Approximate values from a learned model for materials that may not exist (not simulated directly).

Q: What does ML-r2SCAN give for Sr<sub>3</sub>O<sub>2</sub> in No. 164?
A: The estimated electronic band gap is 0.00 eV.

Q: What does ML-r2SCAN give for a CdTc/amorphous HfO<sub>2</sub> gate stack, with 4.5 O/nm² at the interface (remark: a learned potential made the glass)?
A: The unrelaxed W<sub>ad</sub> is 2.39 J m⁻².

Task: estimate the ML-r2SCAN result for Li<sub>3</sub>SbS<sub>3</sub> in No. 33.
Answer: r2SCAN-BTE orientationally averaged lattice thermal conductivity at 300 K in the isotopically pure limit 1.73 W/(m·K)

Q: What does ML-r2SCAN+rVV10 with HSE06 band edges give for a PdF<sub>4</sub> (100)/AlN (11-20) stack?
A: The hole barrier from PdF<sub>4</sub> into AlN is -0.53 eV.

Task: estimate the ML-r2SCAN+U result for K2MnWO6 in P21/c (at 300 K).
Answer: κ<sub>L</sub> (isotopically pure) 4.5 W/(m·K)

Task: estimate the ML-r2SCAN with hybrid band edges result for the amorphous Ti<sub>0.8</sub>Y<sub>0.2</sub>O<sub>1.16</sub>N<sub>0.5</sub>–InP interface (remark: a learned potential made the glass; this method failed a lab check).
Answer: electron injection barrier 1.00 eV

Task: estimate the ML-r2SCAN result for YbPdGe<sub>2</sub> in No. 71.
Answer: estimated electronic band gap 0.00 eV

Q: What does ML-r2SCAN+rVV10 give for RbAgTe in Pnma (remark: without LO-TO splitting)?
A: The highest Γ-point phonon frequency is 150 cm⁻¹.